These calculated values have been blurred a little, so none is exact

{"formula": "BN", "sg": "F-43m", "case": "Pd interstitial in charge state +2, zinc-blende, unpaired electrons: 2", "xc": "approximate r2SCAN", "remark": "If the spin changes on the way, to 0 unpaired electrons, the barrier in r2SCAN could be as low as 2.29 eV; In HSE06 the form with 0 unpaired electrons is 0.10 eV lower, and its own barrier is 2.36 eV", "kinetic barrier to long-range diffusion (in all three dimensions) [eV]": 2.4}
{"formula": "orthorhombic YF3", "case": "mobile interstitial Zn with charge +2", "xc": "approximate r2SCAN", "energy barrier for diffusion (excluding formation) (along [0 1 0]) [eV]": 1.33}